README: all listed values are machine-learned estimates of what the stated method would give and should not be cited as calculations or measurements. Some random noise has been added.

Surrogate HSE06 binding energy of the complex for neutral defects (energy cost of separating the pair) for a complex of Zn-site Ni and Zn-site Sn in B4 ZnO: 1.6 eV.
As for Br on O's site next to S on O's site in rhombohedral LaAlO3 (R-3c), the binding energy (positive if they attract) (between neutral defects) with surrogate HSE06 comes out at 0.47 eV.
Applied to Ba on In's site next to Na on In's site in bixbyite In2O3 (Ia-3), surrogate HSE06 gives the binding energy (positive if they attract) (between neutral defects) as 0.1 eV.
The entry for Zn at an interstitial site neighboring Cr at an interstitial site (Zn_i–Cr_i) in hexagonal La2O3 records the surrogate HSE06 complex binding energy for neutral pair from neutral constituents (energy released on pairing) as about 1.2 eV.
The predicted E$_{bind}$ (neutral pair from neutral constituents, positive means attraction) for a nearest-neighbor Ru$_{\mathrm{i}}$–N$_{\mathrm{O}}$ pair in C-type Y$_2$O$_3$, using surrogate HSE06, is 4.3 eV.
For the association energy (neutral defects, positive means attraction) for a Si-on-O substitution neighboring a Mg-on-Ce substitution in ceria (CeO2), the surrogate HSE06 value is 2.92 eV.
For interstitial Cl next to interstitial Mo in tetragonal SrTiO3 (I4/mcm), we find the surrogate HSE06 binding energy (energy released on pairing) for neutral pair from neutral constituents to be about 3.22 eV.
The predicted complex binding energy for neutral pair from neutral constituents (positive means attraction) for the Br_O-Zn_i complex in anatase TiO2, using surrogate HSE06, is -0.7 eV.
For the complex binding energy (> 0 is attractive) for neutral defects of the Ni–vacancy complex (Ni_i–V_B) in h-BN, surrogate HSE06 yields 7.56 eV.
Question: For the Br-Re pair (Br_{S}–Re_{W}) in 2H-WS₂ (No. 194), what is the binding energy (positive if they attract) (between neutral defects) in surrogate HSE06? Answer: 0.8 eV.
When the Sb_As-Ge_Al associate in zinc-blende aluminum arsenide (F-43m, No. 216) is treated with surrogate HSE06, the association energy (neutral pair from neutral constituents, positive if bound) is about 0.5 eV.
For C on Ga's site next to interstitial S in β-Ga2O3 (C2/m), the surrogate HSE06 pairing energy (neutral pair from neutral constituents, energy released on pairing) is 2.8 eV.
